Values estimated by a neural network (not calculations)

Crystal	Space group	Method	Specific surface energy [J/m^2]
CoScAsTe (0001)	P3m1	ML-RPBE	0.06
Hg2Se (010)	Cmcm	ML-r²SCAN+rVV10	0.32
Pt2Mn3 (001)	P4/nmm	ML-r2SCAN meta-GGA	1.82
Sn2Al2Sr (110)	I4/mmm	ML-r2SCAN meta-GGA	0.47